Output of a DFT surrogate for real and hypothetical materials

trigonal Pt2Ag2SnSi in P3m1
functional: ML-r2SCAN
interband imaginary permittivity ε″ at 0.5 eV: 33.4

Ca4InTeP2 in Amm2
functional: ML-r²SCAN+rVV10
interband imaginary permittivity ε″ at 0.5 eV: 3.02

monoclinic Cu3Ni6Pd2Pt in C2/m
functional: ML-r2SCAN
interband imaginary permittivity ε″ at 0.5 eV: 104

tetragonal SrCuGa3 in I4mm
functional: ML-r2SCAN
interband imaginary permittivity ε″ at 0.5 eV: 33.8

La2InFe in P21/m
functional: ML-r2SCAN
interband imaginary permittivity ε″ at 0.5 eV: 60

Ca2Sc2NiPt in R3
functional: ML-r2SCAN
interband imaginary permittivity ε″ at 0.5 eV: 62

orthorhombic Hf2ZrPd4Ge4 in Immm
functional: ML-r2SCAN
interband imaginary permittivity ε″ at 0.5 eV: 44.2

orthorhombic ThFe2GeC in Cmcm
functional: ML-r2SCAN
interband imaginary permittivity ε″ at 0.5 eV: 37.9

cubic Nd9Mg23Sc6TeS12 in Fm-3m
functional: ML-r2SCAN
interband imaginary permittivity ε″ at 0.5 eV: 70

hexagonal Mg2InGe in P63/mmc
functional: ML-r2SCAN
interband imaginary permittivity ε″ at 0.5 eV: 25.2

orthorhombic SiPtGe in Pnma
functional: ML-r2SCAN
interband imaginary permittivity ε″ at 0.5 eV: 49

MnCuGe in Pmmn
functional: ML-r2SCAN
interband imaginary permittivity ε″ at 0.5 eV: 47

tetragonal Ti3Co6Ge8Rh4 in P4/mbm
functional: ML-r2SCAN
interband imaginary permittivity ε″ at 0.5 eV: 51

triclinic VPd11 in P-1
functional: ML-r2SCAN
interband imaginary permittivity ε″ at 0.5 eV: 145

orthorhombic LaAl7Ga4AgAu12 in Pnma
functional: ML-r2SCAN
interband imaginary permittivity ε″ at 0.5 eV: 110

tetragonal BaAu2In2 in I4/mmm
functional: ML-r2SCAN
interband imaginary permittivity ε″ at 0.5 eV: 36.9